Values estimated by a neural network for real and hypothetical materials (not calculations)

Task: estimate the ML-r2SCAN+rVV10 result for 1L MoS$_2$/ZrC(100).
Answer: unrelaxed work of separation 0.58 J/m²

Task: estimate the ML-r2SCAN+rVV10 result for 1L antimonene/Mo(110).
Answer: unrelaxed work of separation 1.81 J/m²

Q: What does ML-r2SCAN+rVV10 give for 1L SnO/MoSi$_2$(110)?
A: The unrelaxed work of separation is 1.30 J/m².

Q: What does ML-r2SCAN+rVV10 give for 1L WSe$_2$/Sb(0001)?
A: The unrelaxed work of separation is 0.26 J/m².

Task: estimate the ML-r2SCAN+rVV10 result for monolayer InSe on Mo(110).
Answer: unrelaxed work of separation 4.13 J/m²

Task: estimate the ML-r2SCAN+rVV10 result for monolayer α-In2Se3 (tetrahedral In down) on Au(100).
Answer: unrelaxed work of separation 0.57 J/m²

Task: estimate the ML-r2SCAN+rVV10 result for 1L antimonene/Ag(100).
Answer: unrelaxed work of separation 0.89 J/m²

Task: estimate the ML-r2SCAN+rVV10 result for 1L PdSe$_2$/Re(10-10).
Answer: unrelaxed work of separation 5.24 J/m²

Task: estimate the ML-r2SCAN+rVV10 result for monolayer GaTe on Ag(110).
Answer: unrelaxed work of separation 0.64 J/m²

Q: What does ML-r2SCAN+rVV10 give for monolayer PtS2 on Os(10-10)?
A: The unrelaxed work of separation is 2.99 J/m².

Q: What does ML-r2SCAN+rVV10 give for 1L PtTe$_2$/TiTe$_2$?
A: The unrelaxed work of separation is 0.28 J/m².

Task: estimate the ML-r2SCAN+rVV10 result for 1L MoSe$_2$/ZrSiS.
Answer: unrelaxed work of separation 0.30 J/m²

Q: What does ML-r2SCAN+rVV10 give for 1L α-In$_2$Se$_3$ (tetrahedral In down)/Sc(0001)?
A: The unrelaxed work of separation is 6.23 J/m².

Task: estimate the ML-r2SCAN+rVV10 result for 1L PtSe$_2$/Td-MoTe$_2$.
Answer: unrelaxed work of separation 0.28 J/m²

Q: What does ML-r2SCAN+rVV10 give for monolayer MoS2 on Ru(11-20)?
A: The unrelaxed work of separation is 2.33 J/m².

Task: estimate the ML-r2SCAN+rVV10 result for 1L ZrS$_2$/In(001).
Answer: unrelaxed work of separation 0.53 J/m²

Task: estimate the ML-r2SCAN+rVV10 result for 1L BiOBr/PtTe.
Answer: unrelaxed work of separation 0.24 J/m²

Q: What does ML-r2SCAN+rVV10 give for 1L WS$_2$/Mo(100)?
A: The unrelaxed work of separation is 1.90 J/m².

Task: estimate the ML-r2SCAN+rVV10 result for 1L arsenene/Au(111).
Answer: unrelaxed work of separation 0.85 J/m²

Task: estimate the ML-r2SCAN+rVV10 result for 1L HfSe$_2$/1T-TaS$_2$.
Answer: unrelaxed work of separation 0.27 J/m²

Q: What does ML-r2SCAN+rVV10 give for 1L ZrSe$_2$/HfTe$_2$?
A: The unrelaxed work of separation is 0.24 J/m².

Q: What does ML-r2SCAN+rVV10 give for 1L phosphorene/Nb$_2$CS$_2$?
A: The unrelaxed work of separation is 0.33 J/m².

Task: estimate the ML-r2SCAN+rVV10 result for 1L h-BN/Re(10-10).
Answer: unrelaxed work of separation 0.72 J/m²

Task: estimate the ML-r2SCAN+rVV10 result for 1L WSi$_2$N$_4$/ZrSiS.
Answer: unrelaxed work of separation 0.32 J/m²

Q: What does ML-r2SCAN+rVV10 give for 1L HfSe$_2$/Pt(110)?
A: The unrelaxed work of separation is 1.48 J/m².

Task: estimate the ML-r2SCAN+rVV10 result for 1L InSe/Zn(0001).
Answer: unrelaxed work of separation 0.35 J/m²

Q: What does ML-r2SCAN+rVV10 give for 1L BiOI/NiSi$_2$(111)?
A: The unrelaxed work of separation is 0.28 J/m².

Q: What does ML-r2SCAN+rVV10 give for 1L BiOCl/Sc(0001)?
A: The unrelaxed work of separation is 5.37 J/m².

Task: estimate the ML-r2SCAN+rVV10 result for 1L Sb$_2$Te$_3$/Pd(100).
Answer: unrelaxed work of separation 2.36 J/m²

Q: What does ML-r2SCAN+rVV10 give for 1L h-BN/ZrC(100)?
A: The unrelaxed work of separation is 0.36 J/m².

Q: What does ML-r2SCAN+rVV10 give for 1L ZrSe$_2$/Ti$_2$CCl$_2$?
A: The unrelaxed work of separation is 0.24 J/m².

Q: What does ML-r2SCAN+rVV10 give for monolayer phosphorene on CuZn(110)?
A: The unrelaxed work of separation is 1.00 J/m².